# Properties predicted by machine learning for real and hypothetical materials

Calculations on NbCsO$_2$F$_2$ (space group I4/mcm) with ML-r²SCAN yield an electron effective mass m* of 0.76 m0.
With ML-r2SCAN+rVV10, we obtain for an osmium(0001) coating on molybdenum disilicide-structured tungsten disilicide (110) (remark: this method failed a lab check) a separation work of 5.27 J/m2.
Calculations on DyNiGa₂ (space group Cmcm, no. 63) with ML-r²SCAN yield a modulus of elasticity in shear of 60 GPa.
With ML-r²SCAN, we obtain for the (001) Sn$_3$Ga$_2$Sc$_9$Ge$_4$ surface (space group P2$_1$/m) a surface formation energy of 1.02 J/m2.
With ML-r²SCAN, we obtain for Pt$_3$Te (space group Immm) a free-carrier plasma frequency of 4.26 eV.
Calculations on a N substitutional on S in tungsten disulphide (WS$_2$) (space group P6$_3$/mmc) with ML-HSE (remark: further charges may be stable) yield a charge-state transition level (0/-1) referenced to the VBM of 0.15 eV.
With ML-r²SCAN, we obtain for amorphous SiO2/HfO2 with an oxide layer of 75% Yb and 25% Ti (remark: a learned potential made the glass; this method failed a lab check; the HfO2 is largely crystalline) a shift in threshold voltage of -0.153 V.
With ML-r²SCAN, we obtain for a neutral O vacancy in BaSrScO4 (space group I4mm) (O-rich) a ΔE$_f$ of -0.28 eV.
With ML-HSE06+SOC, we obtain for the junction between Ga$_{0.875}$In$_{0.125}$As and Mg$_{0.75}$Hg$_{0.25}$S (substrate: InP(001)) (remark: this method failed a lab check) a valence-band edge of the first layer above that of the second layer of 1.69 eV.
Calculations on 4H-SiC(0001) covered by RhBi with ML-r2SCAN with HSE06 band edges (remark: this method failed a lab check) yield an n-type Schottky barrier of 1.31 eV.
With ML-r2SCAN+rVV10, we obtain for amorphous N77B23 oxynitride with 10% N (remark: a learned potential made the glass) a per-atom formation energy of -1.23 eV atom⁻¹.
With ML-HSE, we obtain for MgZnFeAs$_2$O$_{10}$ (space group P$\bar{1}$) an electronic contribution to the dielectric constant of 3.77.
Calculations on orthorhombic antimony trisulfide (100)/hexagonal molybdenum diselenide (0001) with ML-r2SCAN+rVV10 with HSE06 band edges yield a valence-band edge of the film above that of the substrate of -0.41 eV.
Calculations on amorphous Ge57Sb17Se26 with ML-r2SCAN with HSE06's shift (remark: a learned potential made the glass; this method failed a lab check) yield an estimated Tauc-plot optical bandgap of 0.38 eV.
With an ML model of the study of adsorption in HSE06+D4 (starting from r2SCAN's structures), we obtain for the (110) surface of Sr3MoS6 (space group P21/c) an adsorption energy of hydrogen from HSE06 with the D4 dispersion correction of -0.56 eV.
Calculations on CaAs$_2$O$_6$ (space group P2$_1$/c) with ML-r²SCAN yield an electronic contribution to the dielectric constant of 3.44.
With ML-r2SCAN+rVV10, we obtain for a CuAu(101) coating on Sr-terminated orthorhombic perovskite-structured strontium zirconate (101) (remark: this method failed a lab check) a separation work of 0.97 J/m2.
With ML-r²SCAN, we obtain for gallium nitride (000$\bar{1}$) covered by diyttrium carbide a specific interface energy γ$_i$ of -1.21 J/m2.
With ML-r²SCAN, we obtain for Nb$_2$W$_2$O$_5$N (space group P2$_1$) a formation energy per atom of -1.99 eV atom⁻¹.
Calculations on cubic ScNiBi(110)/cubic gallium antimonide (110) with ML-r2SCAN+rVV10 with HSE06 band edges yield a valence-band edge of the film above that of the substrate of 0.55 eV.
With ML-r²SCAN, we obtain for InSiP$_3$ (space group Pnma) a m$_h$* of 0.42 m0.
Calculations on Cd diffusion via vacancies in CdHg$_2$S$_3$ (space group Cc) (ion charge: 2, path: the easiest) with ML-HSE06 on a learned potential's paths yield a migration barrier E$_m$ of 0.83 eV.
With ML-r2SCAN with HSE06's shift, we obtain for amorphous In37Sb26Te26S11 (remark: a learned potential made the glass; this method failed a lab check) an estimated Tauc-plot optical bandgap of 0.33 eV.
With ML-r2SCAN+rVV10, we obtain for CoCu3W4O16 (space group C2) an electron effective mass m* of 7.0 m0.